ML-r²SCAN gives Sb3Te3P4Au [#156] an interband part of Im ε(ω) at a photon energy of 2 eV of 26.
ML-r²SCAN gives Ga2Ni9Pt11Au8 [R-3m] an interband part of Im ε(ω) at a photon energy of 2 eV of 18.
ML-r²SCAN predicts that Y9Al2Si2Au [P2/m] has an interband part of Im ε(ω) at a photon energy of 2 eV of 16.
ML-r²SCAN gives Sn5ZrIr6 [#65] an interband part of Im ε(ω) at a photon energy of 2 eV of 19.
ML-r²SCAN predicts that BaSr2LaTa2Au6 [#44] has an interband part of Im ε(ω) at a photon energy of 2 eV of 13.
ML-r²SCAN predicts that NbCo3 [#221] has an interband part of Im ε(ω) at a photon energy of 2 eV of 52.
ML-r²SCAN predicts that Sr3Al2Si3 [#63] has an interband part of Im ε(ω) at a photon energy of 2 eV of 13.
ML-r²SCAN predicts that YSc3Al8 [#156] has an interband part of Im ε(ω) at a photon energy of 2 eV of 27.
ML-r²SCAN predicts that Zn3CuAl3 [#12] has an interband part of Im ε(ω) at a photon energy of 2 eV of 30.
ML-r²SCAN predicts that Al7Mo7Pd17Pt2Rh [#20] has an interband part of Im ε(ω) at a photon energy of 2 eV of 26.
ML-r²SCAN gives Ti3Pd2Rh [#123] an interband part of Im ε(ω) at a photon energy of 2 eV of 14.
ML-r2SCAN+rVV10 gives Ba3Zn2Sb4 [#12] an interband part of Im ε(ω) at a photon energy of 2 eV of 9.